IIRC the ML-estimated cell parameter a of CuGaS8Ni4 (F-43m) is around 9.19 Å. IIRC the ML-estimated formation enthalpy of Pd3Sb7 is around -0.38 eV/at.. IIRC the ML-estimated band gap of AlRbGe3Se8 is around 2.03 electron-volts. IIRC the ML-estimated volume per atom of FeGd3O7 is around 12.75 Å³. IIRC the ML-estimated ε_0 of Bi2Co4O9 is around 18. IIRC the ML-estimated room-temperature thermal conductivity of Rh2NbLa3O10 is around 2.06 W/(m K). IIRC the ML-estimated formation enthalpy of LuNdO3 is around -3.84 eV/at.. IIRC the ML-estimated bulk modulus of Al3Ba4SbF22 is around 53 GPa. IIRC the ML-estimated room-temperature thermal conductivity of LaP3Ge is around 1.96 W/(m K). IIRC the ML-estimated band gap of PtC2N2 is around 3.49 electron-volts. IIRC the ML-estimated band gap of LiCr3PbS6 is around 1.18 electron-volts. IIRC the ML-estimated band gap of Li0.18Hf0.2Si0.8Se2 is around 2.23 electron-volts. IIRC the ML-estimated bulk modulus of Hf2MgC is around 101 GPa. IIRC the ML-estimated band gap of W5Bi2O18 is around 2.89 electron-volts. IIRC the ML-estimated band gap of Al0.1323B0.0027Ga0.365In0.5P is around 2.09 electron-volts. IIRC the ML-estimated volume per atom of Na2SrGeO4 is around 14.27 Å³.